Properties predicted by machine learning for possibly hypothetical materials.

With ML-r2SCAN, we obtain for CaSiN₂ (I4̄2d, #122) a Poisson's coefficient ν of 0.28.

With ML-r2SCAN, we obtain for Ti₃Nb₂Mo₃ (Immm, #71) an α_s (opaque sample) of 33 %.